Output of a DFT surrogate for possibly hypothetical materials

Crystal & Theory & Remark & Schottky barrier to the conduction band [eV] \\
\hline
Cu(111)/single-layer Bi2Se3 contact & ML-r²SCAN+rVV10 with HSE06 band edges & this method failed a lab check & -0.9 \\